Output of a DFT surrogate for possibly hypothetical materials (not calculations)

When Hf10In3Sb3 in Fmm2 is calculated with ML-r²SCAN+rVV10, the E_f is -0.44 eV atom⁻¹. When amorphous SiO2/HfO2 with an oxide layer of 50% Ge and 50% Pr is calculated with ML-r²SCAN (remark: a learned potential made the glass; this method failed a lab check; the HfO2 is largely crystalline), the ΔVT is -0.338 V. When Fm-3m CaTe(100) on P-6m2 InSe(0001) is calculated with ML-r²SCAN+rVV10 (remark: this method failed a lab check), the ideal work of separation (W_sep) is 0.26 J/m2. We ran ML-r²SCAN on orthorhombic ordered TiMnIrGa0.5In0.5 in No. 21 and found that its predicted band gap is 0.00 eV. When the AlGaN (Al fraction 0.375)/In0.3125Al0.3125Ga0.375N heterojunction on GaN(10−10) is calculated with ML-HSE06 with spin–orbit coupling (remark: this method failed a lab check), the CBO (In0.3125Al0.3125Ga0.375N − Al0.375Ga0.625N) is -0.81 eV. We ran an ML model of the study of adsorption in HSE06+D4 (starting from r²SCAN's structures) on a tetragonal La3Nb2Ga6(001) slab in No. 139 and found that its N adsorption energy (HSE06+D4) is -1.32 eV. We ran ML-r²SCAN+rVV10 with HSE06 band edges on the cubic ZrO2(111)/BaSnO3(110) heterojunction and found that its VBO (ZrO2 − BaSnO3) is 0.33 eV. We ran ML-HSE06 on a cubic MgSe(110) slab in No. 225 (from the bulk band edges) and found that its ionization potential (IP) is 5.74 eV. We ran ML-r²SCAN with HSE06 band edges on c-BN(001) covered by PdH (remark: this method failed a lab check) and found that its n-SBH is 3.24 eV. We ran an ML model of the study of a defect (r²SCAN, against HSE06's band edges) on interstitial H in MgSiO3 in P21/c (remark: further charges may be stable) and found that its energy of formation of the defect with the Fermi energy at the gap centre, in the growth limit that favours it is 1.27 eV. We ran ML-r²SCAN on rhombohedral ordered Na2AgAs0.5P0.5 in No. 167 and found that its hole effective mass mp* is 0.64 m_e. When monoclinic Ga2Co3Ni3P6O24 in No. 9 is calculated with ML-r²SCAN+U, the hole effective mass mp* is 18.6 m_e. When monoclinic CaBi4O9 in No. 13 is calculated with ML-r²SCAN, the static k value is 24.5. When I on Te's site in Nb2SiTe4 in P21/c is calculated with ML-r²SCAN+rVV10 with HSE06 band edges (remark: further charges may be stable), the donor level (+/0) above Ev is 0.28 eV. When orthorhombic Ba3Ga2F12 in No. 58 (300 K) is calculated with ML-r²SCAN, the lattice thermal conductivity κl in the absence of isotopic disorder is 1.00 W m⁻¹ K⁻¹. We ran ML-r²SCAN on LaGa3 in P63/mmc and found that its predicted band gap is 0.00 eV.